Compound & Symmetry & System & Functional & Remark & Result \\
\hline
tetragonal Ca$_3$Zn$_9$Co$_2$Si$_3$ (calcium zinc cobalt silicide) & I4mm & - & ML-r²SCAN & - & R(550 nm) 55 % \\
BaCuAlF7 & Cc & - & ML-r2SCAN+U and HSE06 & - & refractive index n 1.50 \\
titanium nitride (100)/scandium diboride (10$\bar{1}$1) interface & - & - & ML-r2SCAN+rVV10 & - & contact potential across the interface -1.0 eV \\
SrP & Cm & - & ML-HSE06+D3 & - & volume per atom 26 A^3/atom \\
tetragonal Lu-Cu-Bi compound LuCuBi$_2$ & P4/nmm & - & ML-r²SCAN & - & R(450 nm) 57 % \\
monoclinic LaCOB & Cm & F on the O site, at the allowed chemical potentials that minimize its formation energy & ML-r2SCAN with HSE06 band edges & further charges may be stable & E$_f$(q = 0, E$_F$ = E$_{VBM}$) 1.9 eV \\
orthorhombic La$_6$Mg$_5$Sb (lanthanum magnesium antimonide) & Cmmm & - & ML-r²SCAN & - & root mean square (RMS) electron velocity on the Fermi surface 2.4 ×10⁵ m/s \\
cubic Zn$_2$GaGe (zinc gallium germanide) & Fm$\bar{3}$m & - & ML-r²SCAN & - & imaginary dielectric function ε$_2$(633 nm) 31 \\
Ti$_2$BaZnO$_6$ & R3, no. 146 & - & ML-r2SCAN+U shifted to the HSE06 gap & - & Abbe's number 26 \\
Rb2Cd2Te2O & C2/m & - & ML-r2SCAN shifted to the HSE06 gap+SOC & - & birefringence value (Δn) at λ = 589 nm 0.4 \\
cubic bismuth trichloride & Pm$\bar{3}$m & - & ML-r²SCAN & - & refractive index n 2.0 \\
orthorhombic Ta$_2$Rb$_3$Ge$_2$I$_4$Br$_9$ & Pmc2$_1$ & - & ML-r2SCAN+U+rVV10 & - & net spin moment 0.00 μB per atom \\